Calculated results with some random noise added

Substitutional As on the N site with a single Si atom replacing Ga as its nearest neighbour in wurtzite GaN was studied in approximate HSE06, where its E_B (neutral) equals -0.02 eV. A complex of a single Zn atom replacing Si and Pt on the Si sublattice at nearest-neighbour separation in silicon was studied in approximate HSE06, where its binding energy (positive if they attract) (Fermi level at the conduction band's bottom) equals 0.49 eV. Within approximate HSE06, an interstitial C atom adjacent to the F interstitial in 4H-SiC (remark: the host may rearrange around C_i–F_i(+1)) is found to have a binding energy with the Fermi level at mid-gap of 1.5 eV. A vacancy of Al next to interstitial H in wurtzite AlN (P63mc) was studied in approximate HSE06 (remark: v_Al can rearrange into a lower defect), where its binding energy (positive if they attract) (v_Al(-2) + H_i(+1) → v_Al–H_i(-1)) equals 4.31 eV. Within approximate HSE06, a complex of sodium substituting for magnesium and scandium at a magnesium site in B1 MgO is found to have a complex binding energy with E_F at the valence band's top of 0.44 eV. Within approximate HSE06, Ca at a site normally held by Y as a nearest neighbour of substitutional Si on the Y site in cubic Y2O3 (Ia-3) (remark: the host may rearrange around Ca_Y–Si_Y(+2); the host may rearrange around Ca_Y(+1)) is found to have a binding energy evaluated at the host's own trapped hole's level of 1.05 eV. Mg occupying one Hf site as a nearest neighbour of Mg substituting for Hf in monoclinic HfO2 was studied in approximate HSE06 (remark: Mg_Hf–Mg_Hf(-4) may not be converged), where its fixed-charge binding energy (q = -4) equals -0.7 eV. A single La vacancy with F occupying one O site as its nearest neighbour in rhombohedral perovskite LaAlO3 was studied in approximate HSE06, where its binding energy (positive if they attract) (F_O(+1) + v_La(+1) → F_O–v_La(+2)) equals 0.1 eV. Within approximate HSE06, a nearest-neighbor pair of a vacant oxygen site and a missing hafnium atom in hafnon, HfSiO4 (remark: v_Hf(-4) may not be converged) is found to have a complex binding energy for total charge -2 of 3.92 eV. Within approximate HSE06, the Be_C-H_i pair in cubic diamond (C) is found to have an association energy for Be_C(-1) + H_i(+1) → Be_C–H_i(0) of 3.44 eV. Within approximate HSE06, substitutional Si on the Zr sublattice paired with a V_Zr vacancy in monoclinic ZrO2 (remark: Si_Zr–v_Zr(-4) may not be converged; v_Zr can rearrange into a lower defect) is found to have an energy lowering upon pairing, Si_Zr(0) + v_Zr(-4) → Si_Zr–v_Zr(-4) of 2.13 eV. The N_O-F_i pair in α-quartz SiO2 (P3221) was studied in approximate HSE06 (remark: N_O–F_i can rearrange into a lower defect; F_i can rearrange into a lower defect), where its binding energy (positive if they attract) (N_O(-1) + F_i(-1) → N_O–F_i(-2)) equals -1.36 eV. In on Ga's site next to interstitial O in monoclinic Ga2O3 was studied in approximate HSE06, where its binding energy (positive if they attract) (Fermi level at the conduction band's bottom) equals 0.79 eV. Substitutional Re on the Mo site and C on the S sublattice on neighbouring sites in bulk 2H-MoS2 was studied in approximate HSE06 (remark: the donor level of Re_Mo is probably too deep), where its binding energy, neutral complex from neutral partners equals 0.92 eV. The Cl-on-O substitution and a single C atom replacing Al side by side in α-Al2O3 was studied in approximate HSE06 (remark: C_Al–Cl_O(-4) can rearrange into a lower defect; C_Al–Cl_O(-4) has rearranged away from the named sites; C_Al–Cl_O(-4) may not be converged; C_Al–Cl_O can rearrange into a lower defect; the host may rearrange around C_Al(-3); the host may rearrange around Cl_O(-1)), where its binding energy of the complex formed via C_Al(-3) + Cl_O(-1) → C_Al–Cl_O(-4) equals 5.87 eV. Within approximate HSE06, substitutional zinc on the gallium sublattice beside tellurium at an arsenic site in In0.5Ga0.5As, with In and Ga in alternate (001) planes (the real alloy is mostly random) is found to have a binding energy (positive if they attract) (between neutral defects) of 1.16 eV. Mg on Si's site next to Mg on Si's site in beta-Si3N4 was studied in approximate HSE06 (remark: the host may rearrange around Mg_Si–Mg_Si(-1)), where its binding energy of the -1 complex equals 1.73 eV. The Sc_Hf-V_O pair in Hf0.5Zr0.5O2 in hafnia's polar orthorhombic form, with Hf and Zr in alternate (001) planes was studied in approximate HSE06, where its association energy for Sc_Hf(-1) + v_O(-2) → Sc_Hf–v_O(-3) equals -0.17 eV. O at an As site paired with substitutional Si on the Ga sublattice in zinc-blende GaAs (F-43m) was studied in approximate HSE06 (remark: O_As–Si_Ga(-2) has rearranged away from the named sites; the host may rearrange around O_As(-1)), where its complex binding energy with E_F at the conduction band's bottom equals 1.01 eV. A complex of a single Cl atom replacing O and one Cl atom in place of a host O atom at nearest-neighbour separation in cuprite Cu2O was studied in approximate HSE06 (remark: the host may rearrange around Cl_O(-1)), where its binding energy for Cl_O(-1) + Cl_O(0) → Cl_O–Cl_O(-1) equals 1.72 eV. Within approximate HSE06, the Al_Ge substitutional defect immediately neighbouring substitutional In on the Ge site in diamond-cubic Ge is found to have a binding energy (positive if they attract) (Al_Ge(-1) + In_Ge(-1) → Al_Ge–In_Ge(-2)) of -0.41 eV. A nearest-neighbor pair of a Sc vacancy and Si replacing a Sc atom in cubic Sc2O3 (Ia-3) was studied in approximate HSE06 (remark: the host may rearrange around Si_Sc–v_Sc(+1)), where its energy gain upon Si_Sc(+1) + v_Sc(0) → Si_Sc–v_Sc(+1) equals 1.09 eV. Within approximate HSE06, C on N's site next to a vacancy of O in sinoite (Si2N2O) is found to have a binding energy (positive if they attract) (C_N(0) + v_O(0) → C_N–v_O(0)) of 0.1 eV. Ga on Sn's site next to In on Sn's site in rutile SnO2 (P42/mnm) was studied in approximate HSE06 (remark: the host may rearrange around Ga_Sn–In_Sn(0)), where its binding energy with pair and constituents neutral equals 1.39 eV. Within approximate HSE06, Zr on La's site next to a vacancy of La in hexagonal La2O3 (remark: the host may rearrange around Zr_La–v_La(0); a level of Zr_La(0) may be missing; the host may rearrange around v_La(0)) is found to have a binding energy with pair and constituents neutral of 4.75 eV. The nearest-neighbour pair of the Hf_In substitutional defect and F at an interstitial site in bixbyite In2O3 (Ia-3) was studied in approximate HSE06 (remark: Hf_In–F_i can rearrange into a lower defect; F_i can rearrange into a lower defect), where its binding energy for all-neutral constituents equals 2.76 eV. A complex of nitrogen in place of one selenium atom and phosphorus on the selenium site in 2H-WSe2 (P63/mmc) was studied in approximate HSE06, where its neutral binding energy equals 0.34 eV.